Please note that all values here are machine-learned estimates of the indicated method's results, not actual calculations or measurements. Some random noise has been added.

Using ML-estimated r2SCAN+rVV10, we find that the work of separation (relaxed separated slabs minus the joined interface, per unit area, with the impurity on its preferred side) for Al3Sc(111) in contact with anti-CdI2-type Ta2C(0001) across an interface containing 3.7e14 F atoms per square centimetre (remark: this method has passed no lab check, and failed one on pairs that react) is about 2.4 J/m².
Using ML-estimated r2SCAN, we find that the work of separation for the Ir(111)/B-ended VB2(0001) (aluminium diboride structure) junction incorporating a sheet density of 3.7e14 F atoms per cm² (remark: not checked against measurements) is about 0.69 J/m².
The ML-estimated r2SCAN value of the relaxed film-substrate work of separation for the W(110)/ζ-Fe2N-type V2C(111) interface after the addition of H at 3.4 atoms per nm² (remark: not checked against measurements) is 3.9 J/m².
The ML-estimated r2SCAN prediction for the relaxed film-substrate work of separation of an overlayer of Ni(001) on N-ended ε-TaN-type TaN(11-21) with O at an areal density of 3.8 nm^-2 at the buried interface (remark: not checked against measurements) is 1.8 J/m².
Evaluating the work of separation (relaxed separated slabs minus the joined interface, per unit area, with the impurity on its preferred side) for Rh(111) bonded to Sr-ended orthorhombic perovskite-type SrHfO3(101) with 0.57 ML of B in between (remark: not checked against measurements) with ML-estimated r2SCAN gives 2.3 J/m².
Using ML-estimated r2SCAN, we find that the work of separation (relaxed separated slabs minus the joined interface, per unit area, with the impurity on its preferred side) for C49-type TiSi2(001) coated with Al(001), with Zr at 9.5 atoms per nm² at the boundary (remark: not checked against measurements) is about 3.34 J/m2.
Turning to RuAl(110) bonded to YAlO3(100) (orthorhombic perovskite structure) with 6.6e14 atoms/cm² of N in between (remark: not checked against measurements), the ML-estimated r2SCAN relaxed interfacial work of separation amounts to 0.9 J/m2.
At the ML-estimated r2SCAN level, the impurity-modified work of separation for Bi(0001)/ζ-Fe2N-type Mo2C(111) with N at 5.4 atoms per nm² between film and substrate (remark: not checked against measurements) is about 0.4 J/m².
For the Cu(111)/B-ended aluminium diboride-type MgB2(10-14) interface with 3.9 atoms/nm² of Cl (remark: this method has passed no lab check, and failed one on pairs that react), the work of separation after relaxation expected from ML-estimated r2SCAN+rVV10 is 1.4 J/m2.
For Nb2O5(111) (B-type pentoxide structure) covered first with F impurities at 7.9e14 cm⁻² and then with TiN(001) (remark: not checked against measurements), we find the ML-estimated r2SCAN relaxed separation work (lower of the values for leaving the impurity on the film or on the substrate) to be 0.6 J/m2.
Here the relaxed work of separation (impurity left on the energetically preferred surface) for an interface holding 1.3e15 atoms/cm² of Cl between Ta(110) and Fe2P-type Pd2Si(10-11) (remark: not checked against measurements) is given by ML-estimated r2SCAN as 0.3 J/m2.
